Ba$_{3}$Ta$_{2}$O$_{8}$ (#15) was studied in ML-r2SCAN, where its net spin moment equals 0.000 μB per atom.
Within ML-r2SCAN, Fe$_{6}$NiAu (#200) is found to have a ratio of absorption cross-section to particle volume for a small sphere suspended in water at wavelengths of 700 to 1350 nm of 4.56 μm²/μm³.
V$_{2}$O(PO$_{4}$)$_{2}$ (#62) was studied in ML-r2SCAN+U, where its valence-band separation E$_{v1}$ − E$_{v2}$ within the VBM spin channel equals 0.000 eV.
Within ML-r2SCAN+rVV10 and r2SCAN, CsYSe$_{2}$ (#166) is found to have a binding energy of the electron polaron of 49 meV.
Within ML-r2SCAN+rVV10 shifted to the HSE06 gap, SrCa$_{2}$P$_{2}$ (#164) is found to have an ordinary refractive index at 589 nm of 2.74.
Within ML-r2SCAN+U, Sr$_{2}$Nb$_{5}$InPb$_{2}$O$_{18}$ (#11) is found to have an estimated E$_{g}$ (direct) of 2.74 eV.
Within ML-r2SCAN+rVV10, Cd$_{2}$MgO$_{3}$ (#9) (temperature: 300 K) is found to have a specific-heat-weighted anharmonic phonon linewidth in percent of frequency of 1.28.
Within ML-r2SCAN + SOC, Tl2YSbSe4 (P2/m) is found to have a spin-splitting coefficient α$_{VB}$ of 0.0000 eV Å.
Rh$_{3}$Sb (#221) was studied in ML-r2SCAN, where its solar absorptance at zero transmittance equals 36.9 %.
Ag$_{6}$TiO$_{4}$(SO$_{4}$) (#141) was studied in ML-r2SCAN, where its vibrational free energy at 50 K equals 58.8 meV/atom.
Within ML-r2SCAN, the barium terbium silicide Ba₂TbSi₃ (Fmmm) (remark: probably metallic, and in good metals electrons carry most of the heat) is found to have a minimum lattice contribution to the thermal conductivity of 0.573 W/(m K).
LaAl(YO$_{3}$)$_{2}$ (#42) was studied in ML-r2SCAN, where its hole Fröhlich coupling constant equals 4.3.